Surrogate-model predictions

## hexagonal AuSn(10-11) on rhombohedral NiBr2(0001)
ML-estimated r2SCAN+rVV10 results
remark: this method failed a lab check: work of separation
interface separation energy: 0.4 J/m²